A machine-learned model estimated all of the following values to approximate the stated functional; they are not calculations or measurements. Some random noise has been added.

For an extra Ni atom between lattice sites in the first coordination shell of the vanadium-on-Si substitution in SiGe, ordered as zinc blende (the real alloy is random), we find the estimated HSE06 pair binding energy (energy of the isolated neutral defects minus that of the neutral pair) to be 1.4 eV.
As for an interstitial Zr atom at the junction of NbGe2 and Si(001) (remark: an idealized interface), the segregation energy (minimum dopant energy over interface sites minus its energy within the semiconductor) with estimated r2SCAN comes out at -2.3 eV.
The estimated r2SCAN+rVV10 value of the interfacial work of separation (both surfaces relaxed, impurity retained by the one that binds it more strongly) for the Pt(111)/Nb2O5(111) (B-type pentoxide structure) stack with B at an areal density of 7.9 nm^-2 between the layers (remark: this method failed a lab check: a work of adhesion's change between two substrates) is 2.0 J/m².
Within the estimated HSE06 approximation, the defect-pair binding energy for H on a host lattice site as a nearest neighbour of Nb occupying one C site in diamond (remark: all defects neutral) takes the value 9.5 eV.
The estimated r2SCAN+rVV10 result for the impurity-modified work of separation of the Ag(001)/corundum-type In2O3(0001) interface after the addition of 9.6 atoms of Si per square nanometre (remark: this method failed a lab check: a work of adhesion's change between two substrates) is 1.4 J/m2.
With estimated HSE06, the binding energy (energy released when two neutral defects form a neutral pair) for rhombohedral LaAlO3 with interstitial N sitting right next to Cd at a site normally held by Al is 0.63 eV.
When a complex of the Be_Ge substitutional defect and one Al atom in an interstitial position at nearest-neighbour separation in SiGe, ordered as zinc blende (the real alloy is random) (remark: all defects neutral) is treated with estimated HSE06, the pairwise binding energy is 2.1 eV.
With the estimated r2SCAN functional, the film-substrate work of separation (including relaxation, with the impurity remaining on the surface where it is more stable) for a layer of TiN(001) on a substrate of rock salt-type MgO(110) with 6.7 atoms of Si per square nanometre sandwiched between them (remark: not checked against measurements) works out to 0.8 J/m2.
For the IrSi/SiGe(001) heterointerface hosting an interstitial Ta atom (remark: an idealized interface), the estimated r2SCAN interfacial dopant segregation energy is about -2.36 eV.
Within the estimated HSE06 approximation, the cumulative binding energy for the GeSV cluster in Si (remark: all defects neutral) takes the value 3.6 eV.
The table lists the estimated HSE06 neutral-state binding energy for the first-neighbour pair formed by an extra Cu atom between lattice sites and a single Zr interstitial in WSe2 (P63/mmc) as about 0.91 eV.
The neutral-state binding energy that estimated HSE06 assigns to Si substituting for Se in the first coordination shell of an interstitial B atom in bulk 2H-WSe2 is 1.8 eV.
Property: work of separation after relaxation; system: Al(111) deposited over Al at a dose of 2.2e14 cm^-2 on VB(101) (CrB structure) (remark: this method has passed no lab check, and failed one on pairs that react); estimated r2SCAN+rVV10 value: about 3.17 J/m².
The estimated HSE06 result for the binding energy of the Mg_Ge substitutional defect with a substitutional Pd atom as its nearest neighbour in germanium (remark: all defects neutral) is 1.11 eV.
Within the estimated r2SCAN approximation, the relaxed separation energy per unit area for Ag(111) on Si2N2O(010) (sinoite structure) with an amount of Zr equivalent to 0.58 ML trapped beneath the film (remark: not checked against measurements) takes the value 2.1 J/m².
The estimated r2SCAN number for the interface segregation energy (lowest-energy interface site minus semiconductor bulk site) of Be substituting for Ge at the interface between amorphous Al2Si2O7 and Ge(001) (remark: an idealized interface; a learned potential made the glass) is about -2.9 eV.
